# Machine-learning estimates for real and hypothetical materials (not first-principles results)

Task: estimate the ML-r2SCAN result for rhombohedral Ta2Ni2Be15 in R-3m.
Answer: ⟨ε2^inter⟩ (800–2500 nm) 38.3

Task: estimate the ML-r2SCAN result for YTa4Ru5 in P4/mmm.
Answer: ⟨ε2^inter⟩ (800–2500 nm) 35.3

Task: estimate the ML-r2SCAN result for tetragonal YbGa4 in I4/mmm.
Answer: ⟨ε2^inter⟩ (800–2500 nm) 36.6

Task: estimate the ML-r2SCAN result for Zn5SnGe in P4/mmm.
Answer: ⟨ε2^inter⟩ (800–2500 nm) 50.3

Task: estimate the ML-r2SCAN result for monoclinic Sr2Sn9Pd8Rh4Au in C2/m.
Answer: ⟨ε2^inter⟩ (800–2500 nm) 40.2

Task: estimate the ML-r2SCAN result for VAs2 in I4/mmm.
Answer: ⟨ε2^inter⟩ (800–2500 nm) 21.5

Q: What does ML-r2SCAN give for hexagonal LaGa3 in P63/mmc?
A: The ⟨ε2^inter⟩ (800–2500 nm) is 45.0.

Q: What does ML-r2SCAN give for hexagonal Sc6CoTe2 in P-62m?
A: The ⟨ε2^inter⟩ (800–2500 nm) is 30.3.

Task: estimate the ML-r²SCAN+rVV10 result for rhombohedral AgSn2Te in R-3m.
Answer: ⟨ε2^inter⟩ (800–2500 nm) 38.7

Q: What does ML-r2SCAN give for hexagonal Sc4C2PS in P-6m2?
A: The ⟨ε2^inter⟩ (800–2500 nm) is 7.7.

Q: What does ML-r2SCAN give for tetragonal In3Mg4Te in I4/mcm?
A: The ⟨ε2^inter⟩ (800–2500 nm) is 56.9.

Task: estimate the ML-r2SCAN result for tetragonal YPd2SnSb in P4/nmm.
Answer: ⟨ε2^inter⟩ (800–2500 nm) 24.1